Surrogate-model predictions

| compound | method | remark | W_sep [J/m2] |
|---|---|---|---|
| Ta2B (101) (I4/mcm) on ZnSnF6 (01-12) (R-3) | surrogate r2SCAN+rVV10 | this method failed a lab check: work of separation | 3.07 |
| PtTe (0001) (R-3m) on Ta3N5 (001) (Cmcm) | surrogate r2SCAN+rVV10 | this method failed a lab check: work of separation | 0.8 |
| MoC (11-20) (P-6m2) on Na3P (0001) (P6_3/mmc) | surrogate r2SCAN+rVV10 | this method failed a lab check: work of separation | 1.35 |
| P-6m2 ZrTe(10-10) on Im-3m Ir3Ge7(110) | surrogate r2SCAN+rVV10 | - | 0.99 |
| NiSb (10-11) (P6_3/mmc) on BiTi8O7 (010) (Cmmm) | surrogate r2SCAN+rVV10 | - | 1.98 |
| P21/m Pt6Si5(001) on F-43m BAs(110) | surrogate r2SCAN+rVV10 | this method failed a lab check: work of separation | 2.31 |
| Nb3Si2 (110) (P4/mbm) on ThTe (110) (Pm-3m) | surrogate r2SCAN+rVV10 | - | 2.59 |
| I4/mcm Hf2Si(101) on P6/mmm HfB2(0001) | surrogate r2SCAN+rVV10 | - | 4.62 |
| FePt (100) (P4/mmm) on Co2MnSi (110) (Fm-3m) | surrogate r2SCAN+rVV10 | - | 4.19 |
| Li (100) (Im-3m) on Ti (10-11) (P6_3/mmc) | surrogate r2SCAN+rVV10 | - | 1.76 |
| I-42d CuAlTe2(110) on R-3m RbNdS2(10-14) | surrogate r2SCAN+rVV10 | - | 0.45 |
| Pm-3n W(110) on Im-3m Nb(100) | surrogate r2SCAN+rVV10 | - | 5.28 |
| NdSe (100) (Fm-3m) on TlAsS2 (001) (P2_1/c) | surrogate r2SCAN+rVV10 | this method failed a lab check: work of separation | 1.1 |
| Co (111) (Fm-3m) on FeNi3 (110) (Pm-3m) | surrogate r2SCAN+rVV10 | - | 4.25 |
| Cd(0001) on YTaO4(010) (M′-fergusonite structure) | surrogate r2SCAN+rVV10 | this method failed a lab check: a work of adhesion's change between two substrates | 0.5 |
| Pm-3m YbIn(100) on P-4m2 HgCdTe2(100) [zincblende (110)] | surrogate r2SCAN+rVV10 | this method failed a lab check: work of separation | 1.93 |
| WC (10-10) (P-6m2) on RbLuO2 (0001) (R-3m) | surrogate r2SCAN+rVV10 | this method failed a lab check: work of separation | 0.69 |
| Na (110) (Im-3m) on BaAg5 (0001) (P6/mmm) | surrogate r2SCAN+rVV10 | - | 1.14 |
| I4/mmm Pa(110) on Fm-3m PtIn2(111) | surrogate r2SCAN+rVV10 | - | 2.62 |
| CoS2 (100) (Pa-3) on Bi2Se3O10 (100) (C2/c) | surrogate r2SCAN+rVV10 | this method failed a lab check: work of separation | 0.33 |
| Pd (100) (Fm-3m) on Gd2BiO2 (101) (I4/mmm) | surrogate r2SCAN+rVV10 | - | 2.44 |
| NaInSe2 (11-20) (R-3m) on ScN (100) (Fm-3m) | surrogate r2SCAN+rVV10 | - | 0.52 |
| Au(111) on SiO2(101) (α-cristobalite structure) | surrogate r2SCAN+rVV10 | this method failed a lab check: a work of adhesion's change between two substrates | 0.34 |
| LaPt2 (110) (Fd-3m) on BN (110) (F-43m) | surrogate r2SCAN+rVV10 | this method failed a lab check: work of separation | 1.59 |